Machine-learning estimates for known or invented materials (not first-principles results):

crystal & symmetry & theory & remark & estimated bandgap energy [eV] \\
\hline
monoclinic Mo9DyH5SN3 & #6 & ML-hybrid DFT (HSE06) & 4f levels left out & 0.0 \\
trigonal Mg2SrP2 & #164 & ML-hybrid DFT (HSE06) & - & 2.1 \\
orthorhombic Cr2PdO4 & #70 & ML-HSEsol & - & 1.6 \\
orthorhombic Sc3TmO6 & #24 & ML-hybrid DFT (HSE06) & 4f levels left out & 5.7 \\
triclinic FeTi16Mg15O48 & #1 & ML-G0W0 with spin-orbit coupling & - & 2.2 \\
Sc3AuMg & Imma & ML-hybrid DFT (HSE06) & - & 0.0 \\
orthorhombic Ti2BiRbO6 & #51 & ML-hybrid DFT (HSE06) & - & 4.0 \\
monoclinic Ti3Zr5Mg6Ge4N20 & #10 & ML-hybrid DFT (HSE06) & - & 1.5 \\
monoclinic MnGeBr4 & #12 & ML-hybrid DFT (HSE06) & - & 3.3 \\
orthorhombic ZnTlCsSiSe4 & #43 & ML-hybrid DFT (HSE06) & - & 3.0 \\
LiAg2TaTe4 & P-42m & ML-hybrid DFT (HSE06) & - & 1.9 \\
tetragonal Ni4Ti3As4 & #121 & ML-hybrid DFT (HSE06) & - & 1.2 \\